Approximate values from a learned model for real and hypothetical materials.

Calculations on CsNi2As2 (I4/mmm) with ML-r²SCAN yield an incompressibility of 44.8 GPa.
Calculations on TiSrTeO<sub>6</sub> (P-31c) with ML-r²SCAN yield an incompressibility of 105 GPa.
Calculations on Cr<sub>19</sub>Zn<sub>15</sub>Se<sub>3</sub>S<sub>42</sub> (Pm) with ML-r²SCAN+rVV10 yield an incompressibility of 87 GPa.
With ML-r²SCAN, we obtain for La2Pd2SbP (P-6m2) an incompressibility of 94 GPa.
With ML-r²SCAN, we obtain for Ga<sub>5</sub>PdAg (Pm) an incompressibility of 82 GPa.
With ML-r²SCAN, we obtain for VHfB<sub>3</sub> (Cmcm) an incompressibility of 264 GPa.
With ML-r²SCAN, we obtain for Rh<sub>13</sub>Zr<sub>2</sub>La<sub>3</sub> (R-3m) an incompressibility of 174 GPa.
Calculations on PdRb3Sb8 (P2/m) with ML-r²SCAN+rVV10 yield an incompressibility of 22.2 GPa.
Calculations on Ca2NiPd6 (Fmmm) with ML-r²SCAN yield an incompressibility of 114 GPa.
Calculations on GaPd<sub>2</sub>Y<sub>2</sub> (Immm) with ML-r²SCAN yield an incompressibility of 100 GPa.
Calculations on Au<sub>2</sub>Pd<sub>7</sub>Sr<sub>3</sub> (R-3m) with ML-r²SCAN yield an incompressibility of 102 GPa.
With ML-r²SCAN, we obtain for Rh<sub>4</sub>La<sub>8</sub>Ba (C2/m) an incompressibility of 25.2 GPa.
With ML-r²SCAN, we obtain for IrHo<sub>3</sub> (Pnma) an incompressibility of 65 GPa.
With ML-PBEsol, we obtain for LaZr4C2N3 (R-3m) an incompressibility of 222 GPa.
With ML-r²SCAN, we obtain for Hg<sub>2</sub>TeO<sub>5</sub> (C2/c) an incompressibility of 104 GPa.
With ML-r²SCAN+rVV10, we obtain for TcO3Co (P2/c) an incompressibility of 208 GPa.
Calculations on SrZnRu2O8 (P-3m1) with ML-r²SCAN yield an incompressibility of 60 GPa.
With ML-PBEsol, we obtain for AuPd<sub>6</sub>Ni<sub>2</sub> (C2/m) an incompressibility of 196 GPa.
With ML-r²SCAN, we obtain for CoPd2Te2 (R-3m) an incompressibility of 92 GPa.
Calculations on InBa<sub>2</sub>Sb<sub>2</sub>F (P-4m2) with ML-r²SCAN+rVV10 yield an incompressibility of 38.9 GPa.
Calculations on C<sub>12</sub>H<sub>14</sub>LaP<sub>8</sub> (P2<sub>1</sub>/c) with ML-r²SCAN+rVV10 yield an incompressibility of 16.5 GPa.
Calculations on Bi<sub>3</sub>Cu<sub>8</sub>I<sub>3</sub>Br<sub>2</sub> (Pca2<sub>1</sub>) with ML-r²SCAN yield an incompressibility of 21.9 GPa.
Calculations on SnTiO<sub>4</sub> (Cmcm) with ML-r²SCAN yield an incompressibility of 129 GPa.
Calculations on RbAuSiS3 (C2/m) with ML-r²SCAN+rVV10 yield an incompressibility of 18.8 GPa.
With ML-r²SCAN+rVV10, we obtain for NZnGe<sub>2</sub> (I4/mmm) an incompressibility of 104 GPa.
With ML-r²SCAN, we obtain for Li2La31Zn4Ga4IrAu4 (P-1) an incompressibility of 37.1 GPa.
Calculations on ZrMo2In2C2 (P63/mmc) with ML-r²SCAN yield an incompressibility of 154 GPa.
With ML-r²SCAN+rVV10, we obtain for Cd<sub>3</sub>Cs<sub>2</sub>S<sub>4</sub> (Ibam) an incompressibility of 28.7 GPa.
Calculations on Bi<sub>2</sub>InSbO<sub>6</sub> (Pm) with ML-r²SCAN+U yield an incompressibility of 55 GPa.
Calculations on Nb<sub>2</sub>TaCa (P-6m2) with ML-r²SCAN yield an incompressibility of 77 GPa.
Calculations on CrGdOS<sub>2</sub> (C2/m) with ML-r²SCAN yield an incompressibility of 117 GPa.
Calculations on SnZn<sub>3</sub>Cs<sub>2</sub>P<sub>4</sub> (Ibam) with ML-r²SCAN+rVV10 yield an incompressibility of 37.3 GPa.